Crystal & Functional & Remark & n-type Schottky barrier [eV] \\
\hline
WN/SiGe (110) contact & ML-r2SCAN with HSE06 band edges & this method failed a lab check & 0.55 \\
VB/AlP (110) contact & ML-r2SCAN with HSE06 band edges & this method failed a lab check & 0.67 \\
ScNi$_2$/ZnSe (110) contact & ML-r2SCAN with HSE06 band edges & this method failed a lab check & 0.56 \\
ZrRh$_3$/β-Ga$_2$O$_3$ (010) contact & ML-r2SCAN with HSE06 band edges & this method failed a lab check & 0.40 \\